Estimated by a model fitted to DFT

Compound & Space group & System & Method & Remark & Result \\
\hline
4H-carborundum & - & Pd-Be pair (Pd(C)–Be(Si)) & ML-estimated HSE06 hybrid DFT & - & association energy (n-type limit, EF = Ec, positive if bound) -0.1 eV \\
cubic indium monophosphide & F-43m & Sc-Mg pair (Sc(In)–Mg(In)) & surrogate HSE06 hybrid DFT & - & association energy ((Mg(In)–Sc(In))′ from Mg(In)′ + Sc(In)^{×}, positive if bound) -0.02 eV \\
zinc-blende ZnSe & F-43m & Cu-F pair (Cu(i)–F(Se)) & ML-estimated HSE06 hybrid DFT & - & association energy (neutral defects, positive if bound) 1.54 eV \\
hafnium zirconate (HfZrO4) & Pc & Co-C pair (Co(i)–C(O)), an ordered alloy & ML-predicted HSE06 hybrid DFT & - & association energy ((C(O)–Co(i))′′′ from C(O)′′ + Co(i)′, positive if bound) 0.33 eV \\
zinc-blende SiGe & - & N-Ge pair (N(i)–Ge(i)), an ordered alloy & estimated HSE06 hybrid DFT & - & association energy ((Ge(i)–N(i))^{•} from Ge(i)^{•} + N(i)^{×}, positive if bound) 1.98 eV \\
wurtzite aluminium nitride & - & interstitial vanadium neighboring interstitial Be & ML-predicted HSE06 hybrid DFT & shallow levels aren't counted & charge-state transition level (2+/+) referenced to the VBM 3.15 eV \\
α-Al2O3 & R-3c & K on Al's site next to N on O's site & ML-estimated HSE06 hybrid DFT & - & association energy ((K(Al)–N(O))′′′ from K(Al)′′ + N(O)′, positive if bound) -1.48 eV \\
zinc monoxide (ZnO) & P63mc & diffusion of interstitial Ag, wurtzite, charge state +2 & ML-estimated r2SCAN meta-GGA & - & migration barrier 0.58 eV \\